Crystal; Space group; System; Functional; Remark; Transition level above valence band (+1/0) [eV]
β-lithium boron nitride; -; N vacancy defect; ML-r2SCAN with HSE06 band edges; further charges may be stable; 3.5
Sr2RhTaO6; I4/m; Rh on Sr's site; ML-hybrid DFT (HSE06); further charges may be stable; 0.9
zinc tin phosphide (ZnSnP₂); I4̄2d; Sn vacancy defect; ML-hybrid DFT (HSE06); further charges may be stable; 0.3
Cd₂Mg₂TeO₃; C2; vanadium incorporated on the Mg sublattice; ML-r2SCAN+rVV10 with HSE06 band edges; further charges may be stable; 1.7
Li₆NBr₃; Ibca; native Br interstitial; ML-r2SCAN+rVV10 with HSE06 band edges; further charges may be stable; 1.1
GaMg₂NaTe₄; I4̄; Mg on the Na site; ML-hybrid DFT (HSE06); further charges may be stable; 2.4
CrRbP₂Se₂S₅; C2; Br incorporated on the S sublattice; ML-hybrid DFT (HSE06); further charges may be stable; 1.6
germanium nitride (Ge₃N₄); Fd3̄m; Se incorporated on the N sublattice; ML-hybrid DFT (HSE06); further charges may be stable; 3.3